Output of a DFT surrogate for possibly hypothetical materials (not first-principles results):

* mullite-type Al$_8$O$_{18}$B$_4$: ML-DFT-r2SCAN bulk modulus B 173 GPa
* BaYCuSn3 in Fmmm: ML-DFT-r2SCAN plasma frequency 2.71 eV